A fitted model's guesses (not calculations)

We ran ML-DFT-r2SCAN on In3Ag2Fe3 in Cmcm and found that its unscreened plasma frequency is 4.4 eV.
When Ti9Mo2N11O2 in Pmn21 is calculated with ML-r2SCAN, from the Fermi surface, the mean plasma energy ħω_p is 3.2 eV.